Learned estimates of DFT results.

formula	theory	remark	result
amorphous Si9Sb6S85	an ML model of a learned potential	-	mass per unit volume 2.2 g cm⁻³
amorphous 52WO3·22ZrO2·17SiO2·9SnO2	ML-r²SCAN+rVV10	a learned potential made the glass	modulus of elasticity in tension 50 GPa